## Rb4TmGeS5 in P-1, No. 2
ML-r2SCAN and r2SCAN+rVV10 results
static dielectric constant: 8.8

## Ca2GeO4 in I4/mmm, No. 139
ML-r2SCAN results
static dielectric constant: 21.4

## Nb2Co2GaSb in I-42d, No. 122
ML-r2SCAN results
static dielectric constant: 34.2

## Mg3BeO4 in P-1
ML-r2SCAN results
static dielectric constant: 10.0

## CrFeF6 in P-1
ML-r2SCAN+U and HSE06 results
static dielectric constant: 6.7

## spinel Li2ZnCl4
ML-r2SCAN and HSE06 results
static dielectric constant: 8.1

## KSm3U3Ag2O15 in Fmm2, No. 42
ML-r2SCAN results
static dielectric constant: 17.3

## CsPH2SO3 in P21/c, No. 14
ML-r2SCAN results
static dielectric constant: 5.56

## K2Sc2PaS6 in C2/m
ML-r2SCAN and r2SCAN+rVV10 results
static dielectric constant: 12.2

## KNa11Al4F24 in P1, No. 1
ML-r2SCAN results
static dielectric constant: 6.8

## Ca3Mg2Sc2O8 in P21, No. 4
ML-r2SCAN0 results
static dielectric constant: 16.5

## Mg2Sn2As3P in C2, No. 5
ML-r2SCAN and r2SCAN+rVV10 results
static dielectric constant: 11.7

## Cs2UO4 in I4/mmm, No. 139
ML-r2SCAN results
static dielectric constant: 11.8

## CaCdS2 in Pna21, No. 33
ML-r2SCAN results
static dielectric constant: 7.7

## AcZrTaO6 in Pna21, No. 33
ML-PBE0 results
static dielectric constant: 30.0

## CoVO4 in I-4, No. 82
ML-r2SCAN results
static dielectric constant: 7.7